Within ML-r2SCAN, tetragonal cesium gallium selenide (CsGaSe₂) (I4/mcm, no. 140) is found to have a cohesive energy Ec of 3.3 eV/atom.

CaGa2Te4 (I422) was studied in ML-r2SCAN, where its cohesive energy Ec equals 3.2 eV/atom.

Within ML-r2SCAN, cubic FeAu₆ intermetallic (Fm3̄m, no. 225) is found to have a cohesive energy Ec of 3.5 eV/atom.

orthorhombic americium scandium telluride (AmSc₃Te₆) (Fdd2, no. 43) was studied in ML-r2SCAN+rVV10, where its cohesive energy Ec equals 4.5 eV/atom.